At the ML-HSE06 + SOC level, the InSb/InP0.125As0.875 heterojunction, (001) orientation, at the in-plane lattice constant of InP (remark: this method failed a lab check) shows a valence band offset of InSb with respect to InAs0.875P0.125 of 1.09 eV. According to ML-HSE06 + SOC, the GaSb0.5625As0.4375/Cd0.875Zn0.125S heterojunction, (110) orientation, at the in-plane lattice constant of MgS0.625Se0.375 (remark: this method failed a lab check) has a valence band offset of GaAs0.4375Sb0.5625 with respect to Zn0.125Cd0.875S of 1.98 eV. According to ML-HSE06 + SOC, InSb/MgSe0.0625Te0.9375 on In0.5Ga0.5Sb(001) (remark: this method failed a lab check) has a valence band offset of InSb with respect to MgSe0.0625Te0.9375 of 1.60 eV. According to ML-HSE06 + SOC, the In0.9375Al0.0625As0.875Sb0.125/In0.125Al0.1875Ga0.6875Sb heterojunction, (001) orientation, at the in-plane lattice constant of InAs (remark: this method failed a lab check) has a valence band offset of In0.9375Al0.0625As0.875Sb0.125 with respect to In0.125Al0.1875Ga0.6875Sb of -0.47 eV. At the ML-HSE06 + SOC level, Al0.75Ga0.25P/AlP on In0.25Al0.75P(001) (remark: this method failed a lab check) shows a valence band offset of Al0.75Ga0.25P with respect to AlP of 0.15 eV. According to ML-HSE06 + SOC, the Hg0.5625Cd0.4375S0.75Se0.25/Cd0.9375Zn0.0625S heterojunction, (110) orientation, at the in-plane lattice constant of Si (remark: this method failed a lab check) has a valence band offset of Hg0.5625Cd0.4375S0.75Se0.25 with respect to Zn0.0625Cd0.9375S of 0.65 eV. At the ML-HSE06 + SOC level, the Al0.625Ga0.375As0.6875P0.3125/In0.375Al0.5Ga0.125As heterojunction, (001) orientation, at the in-plane lattice constant of GaAs (remark: this method failed a lab check) shows a valence band offset of Al0.625Ga0.375As0.6875P0.3125 with respect to In0.375Al0.5Ga0.125As of -0.31 eV. At the ML-HSE06 + SOC level, the In0.5Ga0.5As0.9375Sb0.0625/In0.6875Al0.25Ga0.0625As0.9375Sb0.0625 heterojunction, (001) orientation, at the in-plane lattice constant of In0.375Ga0.625As (remark: this method failed a lab check) shows a valence band offset of In0.5Ga0.5As0.9375Sb0.0625 with respect to In0.6875Al0.25Ga0.0625As0.9375Sb0.0625 of 0.06 eV. According to ML-HSE06 + SOC, the Ga0.9375Al0.0625As/Al0.625Ga0.375As0.8125P0.1875 heterojunction, (001) orientation, at the in-plane lattice constant of GaAs (remark: this method failed a lab check) has a valence band offset of Al0.0625Ga0.9375As with respect to Al0.625Ga0.375As0.8125P0.1875 of 0.40 eV. At the ML-HSE06 + SOC level, the InP0.0625As0.9375/Al0.25Ga0.75As0.625Sb0.375 heterojunction, (001) orientation, at the in-plane lattice constant of InAs (remark: this method failed a lab check) shows a valence band offset of InAs0.9375P0.0625 with respect to Al0.25Ga0.75As0.625Sb0.375 of -0.37 eV. At the ML-HSE06 + SOC level, the Ge0.8125Si0.1875/Ga0.875In0.125As heterojunction, (001) orientation, at the in-plane lattice constant of GaAs (remark: this method failed a lab check) shows a valence band offset of Si0.1875Ge0.8125 with respect to In0.125Ga0.875As of 0.36 eV. According to ML-HSE06 + SOC, In0.3125Ga0.6875As/In0.0625Al0.9375P on In0.25Ga0.75P(001) (remark: this method failed a lab check) has a valence band offset of In0.3125Ga0.6875As with respect to In0.0625Al0.9375P of 1.22 eV.